Surrogate-model predictions

estimated r2SCAN+rVV10 predicts that a Ti8C5(01-12)/NbGe2(0001) junction has a work of interfacial separation of 3.09 J m⁻².
estimated r2SCAN+rVV10 predicts that an YPt3(100)/Co2FeAl(100) junction has a work of interfacial separation of 5.44 J m⁻².
estimated r2SCAN+rVV10 predicts that Pnma IrSi(011) on P63/mmc Sr(10-10) has a work of interfacial separation of 2.33 J m⁻².
estimated r2SCAN+rVV10 gives a NiSi(011)/Pa(101) junction a work of interfacial separation of 3.96 J m⁻².
estimated r2SCAN+rVV10 predicts that a CoAl(110)/AlF3(10-14) junction (remark: this method failed a lab check: work of separation) has a work of interfacial separation of 0.6 J m⁻².
estimated r2SCAN+rVV10 predicts that Ir(001) in contact with olivine-type BeAl2O4(101) (remark: this method failed a lab check: a work of adhesion's change between two substrates) has a work of separation (WoS) of 1.59 J m⁻².
estimated r2SCAN+rVV10 gives a Co2FeAl(100)/NbIr(110) junction a work of interfacial separation of 6.13 J m⁻².
estimated r2SCAN+rVV10 predicts that Pm-3m NiAl(110) on Fd-3m NdPt2(110) has a work of interfacial separation of 3.11 J m⁻².
estimated r2SCAN+rVV10 predicts that Fm-3m Cu(100) on Pm-3m KMgF3(110) (remark: this method failed a lab check: work of separation) has a work of interfacial separation of 0.51 J m⁻².
estimated r2SCAN+rVV10 predicts that Ni(001) in contact with Si-terminated caesium chloride-type RuSi(111) (remark: this method has passed no lab check, and failed one on pairs that react) has a work of separation (WoS) of 4.21 J m⁻².
estimated r2SCAN+rVV10 predicts that a ScPt(110)/TaP(001) junction has a work of interfacial separation of 3.65 J m⁻².
estimated r2SCAN+rVV10 gives Pm-3n Mo3Ge(100) on Pm-3m SrTl(111) a work of interfacial separation of 2.11 J m⁻².
estimated r2SCAN+rVV10 predicts that CoAl(110) in contact with baryte-type BaSO4(100) (remark: this method failed a lab check: a work of adhesion's change between two substrates) has a work of separation (WoS) of 0.5 J m⁻².
estimated r2SCAN+rVV10 gives a WN(10-10)/CeO2(110) junction (remark: this method failed a lab check: work of separation) a work of interfacial separation of 0.71 J m⁻².
estimated r2SCAN+rVV10 predicts that Fm-3m TaC(100) on Pnnm CuSe2(101) has a work of interfacial separation of 1.24 J m⁻².
estimated r2SCAN+rVV10 predicts that Pb(001) in contact with B-terminated aluminium diboride-type VB2(0001) (remark: this method has passed no lab check, and failed one on pairs that react) has a work of separation (WoS) of 1.55 J m⁻².